Estimated by a model fitted to DFT

- α-quartz SiO2 (P3221), single Be interstitial and an interstitial Be atom on neighbouring sites: ML-predicted HSE06 (remark: shallow levels aren't counted) +2/0 level relative to the VBM 5.22 eV
- HfZrO4 (Pc), complex of As substituting for Zr and a Ga_Hf substitution, an ordered alloy: estimated HSE06 (remark: shallow levels aren't counted) position of the +1/0 level above the VBM 0.72 eV
- monoclinic HfO2 (P21/c), In_Hf-K_Hf complex: estimated HSE06 (remark: shallow levels aren't counted) -1/-2 ionization level above the VBM 1.28 eV
- hafnon (HfSiO4), F on O's site next to Zn on Hf's site: surrogate HSE06 (remark: shallow levels aren't counted) (0/-1) level measured from the valence band maximum 0.86 eV
- θ-Al2O3, B_Al-K_Al pair: ML-estimated HSE06 (remark: shallow levels aren't counted) +2/+1 charge-state transition energy above the VBM 0.31 eV
- wurtzite AlN, La_Al-Fe_i pair: ML-HSE06 (remark: shallow levels aren't counted) (+3/+2) level measured from the valence band maximum 0.2 eV
- monoclinic ZrO2, first-neighbour pair formed by C occupying one O site and substitutional C on the Zr site: ML-estimated HSE06 (remark: shallow levels aren't counted) transition level above valence band (+4/+2) 2.72 eV
- c-Si, Ni_i defect in the first coordination shell of substitutional Ag on the Si site: estimated HSE06 (remark: shallow levels aren't counted) 0/-1 level relative to the VBM 0.69 eV